Estimates, from a fitted model

# ML-estimated atomic volume [Å³]; ML-estimated polycrystalline bulk modulus [GPa]; ML-estimated melting temperature [K]; ML-estimated thermal conductivity k [W m⁻¹ K⁻¹]
CCl5H7N4Zr is 15.0, 12.2, 486, 1.3
Tl3Sb1.03Er0.97Cl9 is 29, 20.5, 682, 0.33
CaFe2B2O7 is 10.4, 132, 1495, 6.7
Al31H27NO (P1, no. 1) is 12.3, 42.7, 788, 6.4
NbCu3 is 13.3, 157, 1383, 41
Cr0.96Ti0.04 is 12.1, 179, 1978, 28
K8Ni2BC4S2O3 is 23, 25.6, 990, 1.5
KTl2AgS4 is 26, 24.7, 796, 0.49
EuH5C6O8 is 10.8, 22.4, 616, 2.4
Sr2InClO3 is 17.1, 85, 1787, 2.8
LaFeP4 is 17.5, 103, 1499, 4.4
EuMg2NbO6 (Fm-3m, no. 225) is 11.5, 154, 2026, 3.7
LiP2H7Cu2O6 is 9.9, 31.8, 626, 1.3
SmGd4S5 is 22, 91, 2453, 15
ClAuSi3 is 20, 54, 897, 4.6
KMoHS2O8 is 14.2, 21.0, 653, 1.7
SrGeSnS4 (P212121, no. 19) is 25, 32.5, 1104, 0.8
Ba7H7N3O2S is 19.0, 35.6, 1091, 1.2
TbPt3Al7 is 16.5, 135, 1731, 21
P4332 Li2Sc3Ga is 20, 55, 1120, 6.7
Cs3Au3Cl8 is 31, 16.4, 703, 0.69
Cd0.4Eu0.6Se2 is 26, 49.3, 1201, 1.3
InTe2C9O9 is 17.9, 13.7, 606, 2.2
Zr3Ag0.8Cu0.2 is 21, 103, 1431, 12